Rough figures, taken from calculations and perturbed at random

baddeleyite-type HfO2, Hf-site Sc neighboring Hf-site Al by approximate HSE06 (remark: the host may rearrange around Al_Hf–Sc_Hf(0)) => association energy for neutral pair from neutral constituents (energy cost of separating the pair) 1.5 eV
4H-SiC [P63mc], As on Si's site next to P on C's site by approximate HSE06 (remark: As_Si–P_C(0) can rearrange into a lower defect) => association energy for As_Si⁺ + P_C⁺ + 2 e⁻ ⇌ (As_Si-P_C)⁰ (energy cost of separating the pair) 1.32 eV
wurtzite GaN [P63mc], N vacancy neighboring Ga-site C by approximate HSE06 (remark: C_Ga–v_N can rearrange into a lower defect) => association energy for C_Ga⁺ + V_N³⁺ ⇌ (C_Ga-V_N)⁴⁺ (energy cost of separating the pair) 1.22 eV
c-In2O3, H interstitial neighboring In-site Ge by approximate HSE06 => association energy for Ge_In⁺ + H_i⁺ ⇌ (Ge_In-H_i)²⁺ (energy cost of separating the pair) -0.18 eV
monoclinic ZrO2 [P21/c], Ge on Zr's site next to N on O's site by approximate HSE06 => association energy for neutral pair from neutral constituents (energy cost of separating the pair) 0.98 eV
theta-Al2O3, Al-site Hf neighboring Al-site Ga by approximate HSE06 => association energy for Ga_Al⁰ + Hf_Al⁺ ⇌ (Ga_Al-Hf_Al)⁺ (energy cost of separating the pair) -0.05 eV
wurtzite ZnO [P63mc], S on O's site next to interstitial Li by approximate HSE06 => association energy for neutral pair from neutral constituents (energy cost of separating the pair) 0.19 eV
A-La2O3, H interstitial neighboring La-site Ge by approximate HSE06 (remark: some electrons of Ge_La–H_i(-3) may be the host's own; the host may rearrange around Ge_La–H_i(-3)) => association energy for n-type limit, EF = Ec (energy cost of separating the pair) -1.28 eV